According to ML-r²SCAN, the (101) surface of SrRhLa in Pnma has an adsorption energy of H by r2SCAN of -0.80 eV. At the ML model of the study of adsorption in HSE06 (starting from r2SCAN's structures) level, the (001) surface of NdInVN3 in P4/nmm shows an adsorption energy of CO by HSE06 of -0.39 eV. At the ML-r²SCAN level, a (001)-oriented Y<sub>2</sub>NiBC<sub>2</sub> surface in P4/nmm, tetragonal shows an adsorption energy of O by r2SCAN of -1.61 eV. According to ML-r²SCAN, a (112)-oriented Fe<sub>3</sub>ZnC surface in Pmmm, orthorhombic has an adsorption energy of O by r2SCAN of -0.81 eV.